Machine-learning estimates, not calculations

P63/mmc Ta2GaC(0001) on R-3m RbSmO2(0001) | ML-predicted r2SCAN+rVV10 (remark: this method failed a lab check: work of separation) | work of separation 0.47 J/m²
Os(101̄1) on Sn(100) | ML-predicted r2SCAN+rVV10 | work of separation 3.58 J/m²